Predictions of a model fitted to DFT (not first-principles results).

ML-r2SCAN run on a-SiO2/a-HfO2 heterostructure with a ternary oxide interlayer of 50 cation% Dy and 50 cation% Zr at a cation sheet density of 3.6×10¹⁴ cm⁻² (remark: a learned potential made the glass; this method failed a lab check; the HfO2 is largely crystalline) finished: threshold voltage shift ΔVth = -0.23 V
ML-r2SCAN run on BaMgGe2O6 in R-3m, #166 finished: hole eff. mass = 2.4 m_e
ML-r²SCAN with HSE06's shift run on amorphous Si62Bi33Hf5 oxide (remark: a learned potential made the glass; this method failed a lab check) finished: estimated E_Tauc = 4.5 eV
ML-r2SCAN run on Tm2Th2O7 in Fd-3m, Tm and Th on each other's sites, charge: 0 finished: energy cost of swapping two nearby atoms = 0.7 eV